formula	space group	method	static relative permittivity
Y2SiO5	#58	ML-DFT-r2SCAN	10
BiAl3(LuO3)4	#155	ML-DFT-r2SCAN	25
Cd(OH)Cl	#186	ML-r²SCAN and r²SCAN+rVV10	7
CaYGa3O7	#35	ML-DFT-r2SCAN	14
Rb2CrS3	#12	ML-r²SCAN and r²SCAN+rVV10	7
SrZn2BeO4	I-42m	ML-r²SCANh	11
Fe3Ge2O8	#11	ML-r²SCAN and HSE06	12
Rb3NaLuSF11	#87	ML-DFT-r2SCAN	8
Ag2Sc2TiS6	#162	ML-r²SCAN+rVV10	39
RbPbLaF6	I4mm	ML-PBE0	13
CaIn4ZrN6	#8	ML-DFT-PBEsol	15
Rb4Zn3ZrO2F10	P4/mmm	ML-PBEsol+U	13
La3PuO4Cl4	#25	ML-DFT-r2SCAN	17
triclinic Mg2V2O7	-	ML-DFT-HSE06	12
La2CuZrO6	C2/m	ML-DFT-r2SCAN	28
HfSnO4	#18	ML-r²SCANh	16
TbIn(BO3)2	#148	ML-DFT-r2SCAN	11
Cd2Nb2O7	C2/m	ML-DFT-r2SCAN	13
Na6LiMg10F27	#44	ML-DFT-r2SCAN	8
AgZn2InSe4	#121	ML-r²SCAN+rVV10	10
LiVO2(RuO3)	#19	ML-DFT-r2SCAN	19
K2PbO3	#36	ML-r²SCANh	9
Ba2LuSi2O6F3	#123	ML-DFT-r2SCAN	10
Pb4NiSeS4	I4/m	ML-r²SCAN+rVV10	93
LaPaO4	#123	ML-HSEsol	24
C3H5N2O4PZn	#14	ML-DFT-r2SCAN	4.8
CsRbTa2O6	#99	ML-DFT-r2SCAN	31
Sc6PuO12	#148	ML-r²SCAN+U and HSE06	20
Sr4VAsRh2O12	#166	ML-r²SCAN+U and HSE06	37
KAlSe2	#166	ML-DFT-r2SCAN	12
La2Gd4Hf3S15	P1	ML-DFT-r2SCAN	23
B8LuSc5Al2O24	#2	ML-DFT-r2SCAN	12